Machine-learning estimates, not calculations

Calculations on a nearest-neighbor pair of selenium replacing a nitrogen atom and a carbon atom occupying an aluminum site in wurtzite AlN (space group P63mc) with estimated HSE06 yield a binding energy (positive if they attract) (C_Al(-1) + Se_N(+1) → C_Al–Se_N(0)) of 2.6 eV.

Calculations on Be on W's site next to Sc on W's site in 2H-WSe2 (space group P63/mmc) with ML-predicted HSE06 yield a binding energy (positive if they attract) (between neutral defects) of 1.22 eV.

Calculations on N on O's site next to Sr on Al's site in alpha-Al2O3 with ML-estimated HSE06 yield a neutral binding energy of 1.72 eV.

With estimated HSE06, we obtain for the As-on-C substitution next to I at a site normally held by Si in 4H-SiC a binding energy of the complex formed via As_C(+1) + I_Si(0) → As_C–I_Si(+1) of 0.37 eV.

Calculations on Fe on Zr's site next to P on Zr's site in Hf0.5Zr0.5O2 in hafnia's polar orthorhombic form, with Hf and Zr in alternate (001) planes with surrogate HSE06 yield an energy lowering upon pairing, Fe_Zr(0) + P_Zr(+1) → Fe_Zr–P_Zr(+1) of 0.34 eV.

With ML-estimated HSE06, we obtain for a nearest-neighbor pair of a Nb_Zr substitution and a Nb_Zr substitution in zircon, ZrSiO4 a fixed-charge binding energy (q = -2) of 0.03 eV.

Calculations on cadmium substituting for gallium beside a calcium atom occupying a gallium site in zinc-blende GaP with estimated HSE06 yield a binding energy (positive if they attract) (between neutral defects) of 0.11 eV.

Calculations on Te substituting for O paired with an extra, interstitial Be atom in InGaZnO4 (space group P2/m) (an ordered alloy) with ML-estimated HSE06 yield a binding energy (positive if they attract) (Fermi level at the valence band's top) of -1.68 eV.

With surrogate hybrid DFT (HSE06), we obtain for Au on Ge's site next to interstitial vanadium (V, which isn't a vacancy) in diamond-cubic Ge (space group Fd-3m) a binding energy Eb (> 0 is attractive) for Au_Ge⁻ + vanadiumᵢ²⁺ ⇌ (Au_Ge–vanadiumᵢ)⁺ of 1.27 eV.

With surrogate HSE06, we obtain for a Li_i interstitial beside Si on the Sn site in rutile SnO2 (space group P42/mnm) an equilibrium binding energy at the valence band's top of 0.03 eV.

With ML-estimated HSE06, we obtain for substitutional Fe on the Hf site next to a single O interstitial in baddeleyite-type HfO2 a binding energy of the pair in charge state +1 of 0.84 eV.

Calculations on substitutional Sn on the Zn site immediately neighbouring N at a site normally held by O in B4 ZnO with ML-predicted HSE06 yield a binding energy (positive if they attract) (N_O(-1) + Sn_Zn(+2) → N_O–Sn_Zn(+1)) of 1.81 eV.

With ML-HSE06, we obtain for gallium at an indium site paired with scandium in place of one indium atom in bixbyite In2O3 an energy released by the reaction Ga_In(0) + Sc_In(0) → Ga_In–Sc_In(0) of -0.01 eV.

With estimated HSE06, we obtain for an extra C atom between lattice sites paired with Sc occupying one C site at nearest-neighbour distance in diamond (C) an energy released by the reaction Sc_C(+1) + C_i(+1) → Sc_C–C_i(+2) of 4.96 eV.

With estimated HSE06, we obtain for an As atom occupying an O site paired with Ta in place of one Ga atom in β-Ga2O3 a binding energy (positive if they attract) (between neutral defects) of 1.85 eV.

Calculations on an Ag atom occupying a Cu site next to Cl replacing an O atom in cuprite (Cu2O) with ML-estimated HSE06 yield an energy gain upon Ag_Cu(0) + Cl_O(+1) → Ag_Cu–Cl_O(+1) of 0.21 eV.

Calculations on the nearest-neighbour pair of a single B atom replacing Si and the Si vacancy in alpha-quartz SiO2 (space group P3221) with ML-estimated HSE06 yield a fixed-charge binding energy for B_Si(-1) + v_Si(-2) → B_Si–v_Si(-3) of -0.6 eV.

With ML-HSE06, we obtain for the Bi_Si-Li_i pair in diamond cubic Si (space group Fd-3m) a binding energy with pair and constituents neutral of 0.18 eV.

With ML-HSE06, we obtain for the V_O defect and Fe substituting for Sn on neighbouring sites in α-SnO (space group P4/nmm) a binding energy, neutral complex from neutral partners of 0.16 eV.

With surrogate HSE, we obtain for a pair made of vanadium at an interstitial site and a substitutional P impurity at the N site in hexagonal GaN an E_bind (energy cost of separating the pair) for Fermi level in the middle of the gap of 0.35 eV.

With estimated HSE06, we obtain for N on Ge's site next to P on Ge's site in SiGe, ordered as zinc blende (the real alloy is random) a binding energy for all-neutral constituents of 0.98 eV.

With ML-predicted HSE06, we obtain for substitutional C on the S sublattice next to substitutional Sc on the W sublattice in bulk 2H-WS2 a charge-conserving binding energy for C_S(0) + Sc_W(-1) → C_S–Sc_W(-1) of 0.39 eV.

With ML-HSE06, we obtain for Ca on the Cd site paired with interstitial Cu in zinc-blende CdTe a binding energy when E_F lies at the valence band's top of 0.12 eV.

With ML-estimated HSE06, we obtain for Hf on Si's site next to S on N's site in β-Si3N4 a binding energy for all-neutral constituents of 0.91 eV.